Estimates from a network trained on simulations

| Crystal | Method | Remark | Rigid work of separation [J/m²] |
|---|---|---|---|
| film of crystalline IrZrC₂ on a-Al₂O₃, with 7 interfacial O atoms per nm² | ML-r2SCAN meta-GGA | a learned potential made the glass | 1.8 |
| film of largely disordered AlLu on a-Al₂O₃ | ML-r2SCAN meta-GGA | a learned potential made the glass | 3.6 |
| film of Ir₃Ca on a-ZrO₂ | ML-r2SCAN meta-GGA | a learned potential made the glass | 2.7 |
| film of crystalline Ta₃NbC₄ on a-ZrO₂ | ML-r2SCAN meta-GGA | a learned potential made the glass | 2.0 |
| film of crystalline Ti₃SbN₄ on a-HfO₂ | ML-r2SCAN meta-GGA | a learned potential made the glass | 1.7 |
| MoCa on amorphous HfO2 | ML-r2SCAN meta-GGA | a learned potential made the glass | 2.7 |
| MoSr on amorphous ZrO2 | ML-r2SCAN meta-GGA | a learned potential made the glass | 2.8 |
| film of Rh₃Ge on a-SiO₂ | ML-r2SCAN meta-GGA | a learned potential made the glass | 0.4 |
| film of W₃Rh on a-HfSiO₄, with 2 interfacial O atoms per nm² | ML-r2SCAN meta-GGA | a learned potential made the glass | 1.6 |
| film of largely disordered SrZr on a-ZrO₂ | ML-r2SCAN meta-GGA | a learned potential made the glass | 3.9 |
| film of Nb₃In on a-HfO₂ | ML-r2SCAN meta-GGA | a learned potential made the glass | 1.5 |
| film of Cd₃Hf on a-Al₂O₃ | ML-r2SCAN meta-GGA | a learned potential made the glass | 0.9 |
| film of crystalline CrTa on a-ZrO₂, with 4.5 interfacial O atoms per nm² | ML-r2SCAN meta-GGA | a learned potential made the glass | 3.3 |
| NbY on amorphous ZrO2 with 4.5 O/nm² between them | ML-r2SCAN meta-GGA | a learned potential made the glass | 4.2 |
| film of crystalline NbWC₂ on a-HfSiO₄, with 4.5 interfacial O atoms per nm² | ML-r2SCAN meta-GGA | a learned potential made the glass | 1.5 |
| film of crystalline MoTaN₂ on a-Al₂O₃, with 7 interfacial O atoms per nm² | ML-r2SCAN meta-GGA | a learned potential made the glass | 3.5 |
| RuSr on amorphous HfO2 | ML-r2SCAN meta-GGA | a learned potential made the glass | 2.3 |
| film of crystalline OsTi on a-SiO₂ | ML-r2SCAN meta-GGA | a learned potential made the glass | 2.7 |
| Pd on amorphous HfSiO4 | ML-r2SCAN meta-GGA | a learned potential made the glass | 0.7 |
| film of crystalline HfAgC₂ on a-Al₂O₃ | ML-r2SCAN meta-GGA | a learned potential made the glass | 1.7 |
| largely disordered Be3W on amorphous HfO2 | ML-r2SCAN meta-GGA | a learned potential made the glass | 3.5 |
| film of largely disordered CaMo on a-HfO₂, with 7 interfacial O atoms per nm² | ML-r2SCAN meta-GGA | a learned potential made the glass | 3.1 |
| film of PtSi₃ on a-ZrO₂ | ML-r2SCAN meta-GGA | a learned potential made the glass | 2.3 |
| film of RhPt on a-SiO₂ | ML-r2SCAN meta-GGA | a learned potential made the glass | 0.5 |